Co(0001) on HfO2(110) (polar orthorhombic hafnia structure) was studied in ML-r2SCAN+rVV10 with HSE06 band edges, where its E_c − E_F at the interface equals 2.76 eV. Within ML-r²SCAN, tetragonal Ca2RhSi (I-4m2) is found to have a bulk elastic modulus of 51.2 GPa. Within ML-r2SCAN+rVV10 with HSE06 band edges, Rh(110)/1L WSSe (S side down) (remark: this method failed a lab check) is found to have an E_c − E_F at the interface of 0.77 eV. The (3 1 -2) facet of monoclinic Y5ScSe6 (C2/m) was studied in ML-r²SCAN, where its surface energy σ equals 0.53 J m⁻². Within ML-r²SCAN, orthorhombic Cr2O3 (chromium sesquioxide) (Fddd) is found to have an ion-clamped dielectric constant (r²SCAN) of 5.54. cubic Cs2LiPCl6 (Fm-3m) was studied in ML-r2SCAN+rVV10, where its hole effective mass equals 1.70 mₑ. Ba3Zr on amorphous SiO2 was studied in ML-r²SCAN (remark: a learned potential made the glass; this method failed a lab check), where its EWF equals 2.82 eV. Within ML-r2SCAN+rVV10, the (11-20) surface of SrB2Se4 (R-3) is found to have a VBM depth below vacuum of 5.64 eV.